Estimates, from a fitted model

# ML-estimated bandgap [eV]; ML-estimated Debye temperature θ_D [kelvin]; ML-estimated thermal conductivity [W m⁻¹ K⁻¹]; ML-estimated highest phonon frequency [cm-1]
rubidium phosphide is 0.87 142 0.76 153
HO2Yb is 4.56 400 4.35 1828
Ce2CuRbSe4 is 1.55 193 1.07 212
EuHBr0.02Cl0.98 is 2.31 257 2.22 729
As3Br3Cl6GaN3 is 3.00 149 0.97 1054
Eu0.95Nd0.05B4O7 is 5.08 761 8.5 1293
Hg0.01Cd0.99Te is 1.40 159 3.62 148
BaZrP9N17 is 4.05 634 6.4 1350
Zn2.97Cd0.03P2 is 1.35 334 3.75 358
Ba2Cl2MgTe2 is 2.77 194 0.81 285
FMn2P3 is 0.94 488 5.6 480
LiSbSe3 is 1.27 189 1.14 307
GeS0.21Se0.79 (Pnma) is 1.26 229 1.47 279
Al2OP3Zn is 1.74 457 3.95 590
Cu2HfRb2S4 is 2.59 230 1.08 381
Pb0.9Zr0.1O2 is 1.89 313 6.0 679
Cs1.8K0.2VAgS4 is 1.79 161 0.68 490
V2S3 is 0.31 412 3.06 415
C0.05Se0.95 is 2.04 141 1.06 691
NaF0.96Cl0.04 is 10.38 474 10.9 273
BaIn2Se1.2Te0.8S2 is 2.41 188 0.72 343
Zr0.03Ti0.97S3 is 1.05 334 3.47 558
AsClHg3Se4 is 2.15 144 0.369 304
GdH9IO7Y is 4.79 317 1.44 3118
CsMnO4Sc is 2.02 361 2.08 743
Ca0.95Mg0.05Cl2 is 7.59 258 2.44 273
SiSe1.5S0.5 is 2.29 160 3.61 551
LaTe2Tl is 1.26 148 0.93 126
Ca2Cl2NiO2 is 2.96 339 3.56 611
BCO5S is 6.51 409 5.8 1589
GeH27N23 is 4.38 327 2.43 3267
CdCsGdS3 is 3.51 196 0.99 313